Machine-learning estimates, not calculations

1. ZrSi2(001) [Cmcm] on an Y2BiO2(101) [I4/mmm] substrate: estimated r2SCAN+rVV10 work of separation 1.33 J/m²